Surrogate-model predictions

Formula & Theory & Remark & Ideal work of separation [J/m^2] \\
\hline
β-Mo2N(001) with a tetragonal InBi(001) overlayer & ML-estimated r2SCAN+rVV10 & - & 1.64 \\
anti-ThCr2Si2-type Gd2BiO2(101) with a hexagonal Ti(0001) overlayer & ML-estimated r2SCAN+rVV10 & - & 2.92 \\
I4/mmm TiAl3(001) on Im-3 IrAs3(100) & ML-estimated r2SCAN+rVV10 & this method failed a lab check: work of separation & 2.48 \\
hexagonal Ni3N(0001) with a trigonal Co2AlSi2(0001) overlayer & ML-estimated r2SCAN+rVV10 & - & 4.27 \\